Q: What does ML-r2SCAN+rVV10 give for the interface between Au(111) and ZnGa₂O₄(001) (remark: this method failed a lab check)?
A: The work of separation W_sep is 0.92 J/m2.

Q: What does ML-r2SCAN+rVV10 give for the interface between Au(111) and LaB₆(111) (remark: this method failed a lab check)?
A: The work of separation W_sep is 1.58 J/m2.

Task: estimate the ML-r2SCAN+rVV10 result for the interface between Ni(001) and Re-terminated ReB₂(0001) (remark: this method failed a lab check).
Answer: work of separation W_sep 5.35 J/m2

Task: estimate the ML-r2SCAN+rVV10 result for the interface between V(110) and ZrO2-terminated BaZrO₃(001) (remark: this method failed a lab check).
Answer: work of separation W_sep 1.97 J/m2

Task: estimate the ML-r2SCAN+rVV10 result for the interface between RuAl(110) and β-gallia-structured Al₂O₃(100) (remark: this method failed a lab check).
Answer: work of separation W_sep 0.65 J/m2

Task: estimate the ML-r2SCAN+rVV10 result for the interface between Ga(010) and W₂B(101) (remark: this method failed a lab check).
Answer: work of separation W_sep 3.54 J/m2

Task: estimate the ML-r2SCAN+rVV10 result for the interface between Pd(111) and NiGe(111) (remark: this method failed a lab check).
Answer: work of separation W_sep 3.35 J/m2

Q: What does ML-r2SCAN+rVV10 give for RuAl(110) on ZnF2(100) (rutile structure) (remark: this method failed a lab check)?
A: The work of separation W_sep is 0.96 J/m2.